Learned estimates of DFT results for real and hypothetical materials (not calculations)

ML-DFT-r2SCAN run on Ag3VS4 in P-43n, (110) surface finished: IP = 5.01 eV
ML-DFT-r2SCAN run on LaZr4(CN2)2N5 in Cc, (13-3) surface finished: IP = 4.97 eV
ML-r²SCAN+U run on bismuth nickel manganese oxide in C2/c, (1 3 -2) slab finished: IP = 5.41 eV
ML-DFT-r2SCAN run on Sr3Mg5Mn8O24 in Pmc21, (010) surface finished: IP = 5.64 eV
ML-DFT-r2SCAN run on Rb2MgHF3 in Immm, (0 1 0) slab finished: IP = 4.32 eV
ML-DFT-r2SCAN run on Gd3InO6 in Ia-3, (111) surface finished: IP = 5.58 eV
ML-DFT-r2SCAN run on Ba7RaBe8F32 in I41/a, (001) surface finished: IP = 8.29 eV
ML-DFT-r2SCAN run on YGa3N4 in Pca21, (1 1 0) slab finished: IP = 4.34 eV
ML-DFT-r2SCAN run on Sr5Ta4O15 in P-3m1, (0001) surface finished: IP = 5.38 eV
ML-DFT-r2SCAN run on P5(NH2)N8 in C2/m, (0 0 1) slab finished: IP = 6.45 eV
ML-DFT-r2SCAN run on In4SnSe7 in Pc, (0 1 0) slab finished: IP = 5.79 eV
ML-r²SCAN+rVV10 run on BaAs2Te4 in Fdd2, (0 1 0) slab finished: IP = 4.98 eV
ML-DFT-r2SCAN run on Ca4ZnS5 in I4/m, (0 0 1) slab finished: IP = 5.16 eV
ML-DFT-r2SCAN run on Na2AlTaO5 in Cc, (0 1 0) slab finished: IP = 5.57 eV
ML-r²SCAN+rVV10 run on Ca3As4 in Fdd2, (1 0 1) slab finished: IP = 3.87 eV
ML-DFT-r2SCAN run on AgYO2 in R-3m, (10-14) surface finished: IP = 4.89 eV
ML-DFT-r2SCAN run on Ca6Tl6SiTe12 in P21, (1 0 -1) slab finished: IP = 4.60 eV
ML-r²SCAN+U+rVV10 run on Ni4CaCu2O6(CO3) in Amm2, (010) surface finished: IP = 5.07 eV
ML-r²SCAN+D4 run on thulium sesquisulfide in P21/m, (1 0 -2) slab (remark: 4f levels left out) finished: IP = 6.51 eV
ML-DFT-r2SCAN run on Cs2CaI4 in R-3, (01-12) slab finished: IP = 5.85 eV
ML-DFT-r2SCAN run on SrCaGe in Pnma, (0 1 1) slab finished: IP = 2.68 eV
ML-DFT-r2SCAN run on Ba2SmIrO6 in R-3m, (0001) slab (remark: 4f levels left out) finished: IP = 2.10 eV
ML-DFT-r2SCAN run on Ba2PdV2O8 in C2, (0 0 1) slab finished: IP = 4.65 eV
ML-DFT-r2SCAN run on TcSi2CN3 in Pnma, (1 2 1) slab finished: IP = 5.15 eV